AgCs2P (space group P-3m1) datasheet
ML-estimated c-axis lattice constant (typ.): 14.25 Å